Neural-network predictions (not first-principles results)

Within ML-r²SCAN, the (100) surface plane of lanthanum hafnium nitride La$_2$HfN$_3$ (P4/nmm) is found to have a surface energy γ of 1.09 J/m^2.
Within ML-HSE06 with spin-orbit coupling, Cd$_2$GeSiAs$_4$ (I-4) is found to have a predicted energy band gap of 0.87 eV.
crystalline AlScN2 on amorphous HfO2 was studied in ML-r²SCAN (remark: a learned potential made the glass; this method failed a lab check), where its effective metal work function equals 3.71 eV.
amorphous Al55Si45 oxynitride with 22% N was studied in ML-HSE06 (remark: a learned potential made the glass), where its predicted band gap E$_g$ including band-tail states equals 4.53 eV.